# Surrogate-model predictions

Calculations on R-3m Ti8C5 (0001)/Cmcm Ca3VN3 (010) with ML-r²SCAN+rVV10 with HSE06 band edges (remark: this method failed a lab check) yield an n-type barrier height of 0.50 eV. With ML-r²SCAN+rVV10 with HSE06 band edges, we obtain for Cmcm YSi (001)/Pa-3 SrN2O6 (100) (remark: this method failed a lab check) an n-type barrier height of 0.64 eV. With ML-r²SCAN+rVV10 with HSE06 band edges, we obtain for I4/mcm Nb5Ge3 (101)/Fm-3m CaO (100) (remark: this method failed a lab check) an n-type barrier height of 1.47 eV. With ML-r²SCAN+rVV10 with HSE06 band edges, we obtain for Pm-3m LaMg (100)/Fd-3m C (100) (remark: this method failed a lab check) an n-type barrier height of 4.20 eV. Calculations on R-3c Ti2O3 (11-20)/Pnma YAlO3 (110) with ML-r²SCAN+rVV10 with HSE06 band edges (remark: this method failed a lab check) yield an n-type barrier height of 2.81 eV. With ML-r²SCAN+rVV10 with HSE06 band edges, we obtain for Pnma SrRuO3 (100)/R-3 ZnPdF6 (01-12) (remark: this method failed a lab check) an n-type barrier height of 0.64 eV. With ML-r²SCAN+rVV10 with HSE06 band edges, we obtain for P21/m MoTe2 (001)/Pnma Ca2Si (001), lattice match 4 (remark: this method failed a lab check) an n-type barrier height of 0.65 eV. Calculations on P63/mmc AuSn (0001)/Fm-3m BaO (100) with ML-r²SCAN+rVV10 with HSE06 band edges (remark: this method failed a lab check) yield an n-type barrier height of 1.04 eV.